Regarding Na3Hg2AsS6, its ML-estimated band gap is 2.12 eV.

Regarding K7GaTe3Cl22, its ML-estimated band gap is 2.65 eV.

Regarding Sr3In2(PO4)4, its ML-estimated band gap is 4.38 eV.

Regarding Gd0.2Sc1.8Se3 (space group Cmcm), its ML-estimated band gap is 0.64 eV.

Regarding Na0.8Ag0.2NdSiO4, its ML-estimated band gap is 3.02 eV.

Regarding MnMg2S0.3O3.7, its ML-estimated band gap is 4.32 eV.

Regarding CsK2As3Se6, its ML-estimated band gap is 1.83 eV.

Regarding K2ScGe1.94Si0.06O6F (space group P42/mnm), its ML-estimated band gap is 5.31 eV.

Regarding La2K2Tm2O7, its ML-estimated band gap is 5.48 eV.

Regarding HoB2O4(OH), its ML-estimated band gap is 6.13 eV.

Regarding Te0.8Ti0.2O2, its ML-estimated band gap is 3.29 eV.

Regarding K2Nb3I9, its ML-estimated band gap is 0.97 eV.